MgO/Al0.375Ga0.625N on In0.125Ga0.875N(0001) | ML-HSE06+SOC (remark: this method failed a lab check) | hole barrier from the first layer into the second: -0.5 eV
tetragonal Ca4Au3Pb (201) surface (space group P4/mmm, no. 123) | ML-PBEsol | work function: 3.0 eV
monoclinic InRuO4 (10-1) surface (space group P2_1/c, no. 14) | ML-r²SCAN | surface energy: 1.2 J/m2
orthorhombic La10Sc3Co2Ni9 (space group Cmcm, no. 63) | ML-r²SCAN | bulk modulus: 55 GPa
monoclinic K3NdAs2S8 (space group C2/c, no. 15) | ML-HSE06 (remark: 4f levels left out) | estimated band gap: 2.7 eV
Si7GeBiAs7S8 (space group P21) | ML-r2SCAN+rVV10 | estimated band gap: 1.3 eV
tetragonal YSc4SbAs4 (space group I4/m, no. 87) | ML-r²SCAN | shear modulus: 53 GPa
YPS (space group Pnma), (111) surface, from the bulk band edges | ML-r²SCAN | ionization energy: 4.3 eV
monoclinic ordered ZnSiSb0.5As1.5 (space group C2, no. 5) | ML-r²SCAN | mean lattice thermal conductivity with one isotope of each element at 300 K by the Boltzmann equation in r2SCAN: 17 W/(m K)
TaN(11-20) (P-6m2) on top of cubic TbNiSb(110) | ML-r2SCAN+rVV10 (remark: this method failed a lab check) | work of separation: 2.8 J/m²
Zr3Te2 (space group Pm-3n) | ML-r2SCAN+rVV10 (remark: without LO-TO splitting) | highest zone-center phonon frequency: 212 cm-1
a-SnZrBON (33.4 at.% Sn, 4.1 at.% Zr, 3.7 at.% B, 15.3 at.% O and 43.5 at.% N) | ML-r2SCAN+rVV10 (remark: a learned potential made the glass) | formation energy: -0.7 eV/atom
CeCuTe2 (space group P4/mbm), Ce and Te on each other's sites, charge: 0 | ML-r2SCAN+rVV10 | energy to exchange two nearby atoms: 5.5 eV
Ge(111) covered by V3Ge | ML-r2SCAN with HSE06 band edges (remark: this method failed a lab check) | electron barrier: 0.6 eV
ZnO2 (space group Pa-3), Br on O's site | ML-r2SCAN with HSE06 band edges (remark: further charges may be stable) | transition level above valence band (0/-1): 1.8 eV
C2H7Cl2GeNO2 (space group C2/c) | ML-HSE06 | estimated band gap: 5.2 eV